Machine-learning estimates, not calculations

* P4/mmm BaNb7O9(001) on P-43m Cu3TaTe4(100): surrogate r²SCAN+rVV10 (remark: this method failed a lab check: work of separation) work of separation per unit area 1.02 J/m²
* Cmcm ScGe2 (021)/Pnma LaYO3 (100) interface: surrogate r²SCAN+rVV10 (remark: this method failed a lab check: work of separation) work of separation per unit area 1.34 J/m²
* Pm-3m TiRe(110) on I-4 Ni3P(100): surrogate r²SCAN+rVV10 work of separation per unit area 4.91 J/m²
* P6_3/mmc Mg (0001)/C2/m NiPS3 (001) interface: surrogate r²SCAN+rVV10 (remark: this method failed a lab check: work of separation) work of separation per unit area 0.44 J/m²
* Pnma TiSi(210) on Pm-3m LaPb3(100): surrogate r²SCAN+rVV10 work of separation per unit area 1.78 J/m²
* P6/mmm LaGa2(10-11) on Fm-3m SrF2(110): surrogate r²SCAN+rVV10 (remark: this method failed a lab check: work of separation) work of separation per unit area 0.69 J/m²
* Pm-3m TbHg (110)/P4_2/mnm IrO2 (110) interface: surrogate r²SCAN+rVV10 work of separation per unit area 4.18 J/m²
* P-3m1 Zr5Te6 (10-10)/P-31m InSiTe3 (0001) interface: surrogate r²SCAN+rVV10 (remark: this method failed a lab check: work of separation) work of separation per unit area 0.36 J/m²
* I4/mmm Gd2BiO2 (001)/Fm-3m Ac (110) interface: surrogate r²SCAN+rVV10 work of separation per unit area 2.57 J/m²
* I4/mcm Mo2B (001)/P-4m2 AlInP2 (100) [zincblende (110)] interface: surrogate r²SCAN+rVV10 (remark: this method failed a lab check: work of separation) work of separation per unit area 3.06 J/m²
* R-3c Ga2O3 (01-12)/P3_121 AlPO4 (10-10) interface: surrogate r²SCAN+rVV10 work of separation per unit area 1.29 J/m²
* interface between Au (001) and TiSi2 (111) (C54 type): surrogate r²SCAN+rVV10 (remark: this method has passed no lab check, and failed one on pairs that react) interface separation energy 2.29 J/m²
* Pn-3m Cu2O (111)/Cmcm NaAlF4 (010) interface: surrogate r²SCAN+rVV10 work of separation per unit area 0.42 J/m²
* Im-3m Ta (100)/I-42d CuInS2 (110) interface: surrogate r²SCAN+rVV10 (remark: this method failed a lab check: work of separation) work of separation per unit area 3 J/m²
* Cmce Ga(100) on Pm-3n Nb3Sn(111): surrogate r²SCAN+rVV10 work of separation per unit area 3.33 J/m²
* Fm-3m Ca (100)/Pm-3m NdCd (110) interface: surrogate r²SCAN+rVV10 work of separation per unit area 1.27 J/m²
* Zn(0001) on V-ended V2AlC(0001) (211 MAX structure): surrogate r²SCAN+rVV10 (remark: this method has passed no lab check, and failed one on pairs that react) interface separation energy 3.33 J/m²
* Pm-3m TmIn3 (110)/P-3m1 MgCl2 (0001) interface: surrogate r²SCAN+rVV10 (remark: this method failed a lab check: work of separation) work of separation per unit area 0.29 J/m²
* I4_1md NbP (103)/I4_1md NbAs (101) interface: surrogate r²SCAN+rVV10 work of separation per unit area 2.37 J/m²
* Pm-3m LaCd(111) on C2/c Ta2O5(100): surrogate r²SCAN+rVV10 (remark: this method failed a lab check: work of separation) work of separation per unit area 1.73 J/m²
* interface between Co (0001) and rock salt-type ScN (001): surrogate r²SCAN+rVV10 (remark: this method failed its lab check) interface separation energy 1.94 J/m²
* P63/mmc TiSe(10-10) on Fm-3m TiN(100): surrogate r²SCAN+rVV10 work of separation per unit area 0.7 J/m²
* Fd-3m NdMg2 (110)/P4_2/mnm GeO2 (110) interface: surrogate r²SCAN+rVV10 (remark: this method failed a lab check: work of separation) work of separation per unit area 2.75 J/m²
* Pm-3m ThTe(110) on Fm-3m CaSe(100): surrogate r²SCAN+rVV10 (remark: this method failed a lab check: work of separation) work of separation per unit area 0.64 J/m²
* Pm-3m LaCd (100)/R-3m CuGaO2 (01-12) interface: surrogate r²SCAN+rVV10 (remark: this method failed a lab check: work of separation) work of separation per unit area 1.85 J/m²
* P63/mmc Pt2Si3(0001) on Cmcm DyCl3(021): surrogate r²SCAN+rVV10 (remark: this method failed a lab check: work of separation) work of separation per unit area 0.69 J/m²
* Re(0001) on TiSi2(111) (C49 structure): surrogate r²SCAN+rVV10 (remark: this method has passed no lab check, and failed one on pairs that react) interface separation energy 3.97 J/m²
* Pnma Ca2Ge (100)/R-3c Fe2O3 (0001) interface: surrogate r²SCAN+rVV10 work of separation per unit area 3.15 J/m²
* P6_3/mmc LiO (10-12)/F-43m CdTe (100) interface: surrogate r²SCAN+rVV10 work of separation per unit area 0.96 J/m²
* Imma BaPbO3 (100)/P4_2/mnm GeO2 (110) interface: surrogate r²SCAN+rVV10 work of separation per unit area 1.24 J/m²
* P-43m Cu3TaTe4 (110)/I-42d CuAlTe2 (110) interface: surrogate r²SCAN+rVV10 work of separation per unit area 0.57 J/m²
* interface between La (001) and Y-terminated aluminium diboride-type YB2 (11−21): surrogate r²SCAN+rVV10 (remark: this method has passed no lab check, and failed one on pairs that react) interface separation energy 1.72 J/m²